Rough figures, taken from calculations and perturbed at random

formula  space group  system  method  remark  result
m-HfO2  -  Y on Hf's site next to interstitial F  approximate HSE06  Y_Hf–F_i can rearrange into a lower defect; F_i can rearrange into a lower defect  binding energy (positive if they attract) (Y_Hf(-1) + F_i(-1) → Y_Hf–F_i(-2)) 0.18 eV
4H-SiC  P63mc  one F atom in place of a host C atom in the first coordination shell of the N interstitial  approximate HSE06  F_C–N_i(+2) can rearrange into a lower defect; F_C–N_i can rearrange into a lower defect; N_i can rearrange into a lower defect  complex binding energy, F_C(+2) + N_i(0) → F_C–N_i(+2) 3.1 eV
quartz-type GeO2  -  H_i interstitial beside the oxygen vacancy  approximate HSE06  v_O–H_i(+3) may not be converged  binding energy when E_F lies at the host's own trapped hole's level -0.98 eV
Hf0.5Zr0.5O2 in hafnia's polar orthorhombic form, with Hf and Zr in alternate (001) planes  -  nearest-neighbor pair of W substituting for Hf and Sr replacing a Hf atom  approximate HSE06  the host may rearrange around Sr_Hf–W_Hf(+3); the host may rearrange around Sr_Hf(+2)  binding energy (positive if they attract) (Fermi level at the host's own trapped hole's level) -0.29 eV
β-Ga2O3  -  interstitial H with an extra O atom between lattice sites as its nearest neighbour  approximate HSE06  -  binding energy (positive if they attract) (H_i(+1) + O_i(-2) → H_i–O_i(-1)) 1.84 eV
anatase TiO2  -  Mg on Ti's site next to Nb on Ti's site  approximate HSE06  the host may rearrange around Mg_Ti–Nb_Ti(+2); the host may rearrange around Mg_Ti(+1)  stabilization energy of the pair in Mg_Ti(+1) + Nb_Ti(+1) → Mg_Ti–Nb_Ti(+2) -0.06 eV
bixbyite Sc2O3  -  nearest-neighbour configuration of substitutional Zr on the Sc site and one Zr atom in place of a host Sc atom  approximate HSE06  -  pair binding energy at total charge +2 -0.59 eV
ZB GaAs  -  As at a site normally held by Ga immediately neighbouring a single Mg atom replacing Ga  approximate HSE06  -  binding energy of the neutral pair 1.09 eV
diamond cubic Si  Fd-3m  Au-on-Si substitution adjacent to Ga substituting for Si  approximate HSE06  -  fixed-charge binding energy for Au_Si(-1) + Ga_Si(-1) → Au_Si–Ga_Si(-2) 0.11 eV
A-type La2O3  -  Ge on La's site next to Ge on La's site  approximate HSE06  -  binding energy associated with Ge_La(-1) + Ge_La(+1) → Ge_La–Ge_La(0) 0.19 eV
α-SnO  -  F on O's site next to F on O's site  approximate HSE06  -  binding energy at E_F = mid-gap -0.18 eV
MgO  Fm-3m  H at an interstitial site and the Li-on-Mg substitution side by side  approximate HSE06  -  binding energy (positive if they attract) (Fermi level at mid-gap) 1.76 eV
germanium  -  nearest-neighbor pair of P substituting for Ge and a Bi_Ge substitution  approximate HSE06  -  neutral binding energy 1 eV
bulk 2H-MoS2  -  P on the S sublattice paired with the S vacancy at nearest-neighbour distance  approximate HSE06  P_S–v_S(-2) has its parts in two layers  fixed-charge binding energy (q = -2) 0.23 eV
bixbyite In2O3  -  Mo_In-F_i complex  approximate HSE06  F_i can rearrange into a lower defect  complex binding energy, Mo_In(+2) + F_i(-1) → Mo_In–F_i(+1) 0.73 eV
α-quartz SiO2  -  substitutional nitrogen on the oxygen sublattice beside a hafnium atom occupying a silicon site  approximate HSE06  -  charge-neutral pair binding energy 0.29 eV
zinc-blende InP  F-43m  Se replacing a P atom paired with Sn substituting for In  approximate HSE06  -  binding energy (positive if they attract) (Fermi level at the valence band's top) -0.36 eV
zinc-blende CdTe  -  nearest-neighbor pair of a missing Cd atom and I replacing a Te atom  approximate HSE06  -  binding energy, neutral complex from neutral partners 1.64 eV
wurtzite GaN  -  S on N's site next to interstitial F  approximate HSE06  F_i can rearrange into a lower defect  energy gain upon S_N(+1) + F_i(-1) → S_N–F_i(0) 0.29 eV
h-BN  -  Be_B substitution paired with C at a N site  approximate HSE06  -  binding energy at E_F = the valence band's top 0.64 eV
β-Si3N4  -  complex of a Ge_Si substitution and an O_i interstitial  approximate HSE06  the host may rearrange around Ge_Si–O_i(-2); the host may rearrange around O_i(-2)  binding energy of the pair in charge state -2 -0.06 eV
α-Al2O3  -  nearest-neighbor pair of an O_i interstitial and an O interstitial  approximate HSE06  O_i–O_i(-4) may not be converged  binding energy associated with O_i(-2) + O_i(-2) → O_i–O_i(-4) -0.09 eV
zinc-blende AlAs  -  1NN complex of the V_As defect with an empty Al lattice site  approximate HSE06  v_Al can rearrange into a lower defect  defect-pair binding energy for v_Al(-1) + v_As(+1) → v_Al–v_As(0) 1.83 eV
monoclinic ZrO2  -  complex of chlorine at an oxygen site and tantalum substituting for zirconium  approximate HSE06  -  pair binding energy at total charge -2 0.72 eV